Rough figures, taken from calculations and perturbed at random

HfO2 (Pca21), Y_Hf-Zr_Hf pair by approximate HSE06 => +1/0 level, VBM-referenced 0.46 eV
wurtzite GaN, Cd_Ga substitutional defect paired with one Cd atom in place of a host Ga atom at nearest-neighbour distance by approximate HSE06 => ε(+1/0) referenced to the valence band edge -0.18 eV